Does anyone have the ML-estimated polycrystalline bulk modulus of SrNiGe3 handy?
It's 65 gigapascals.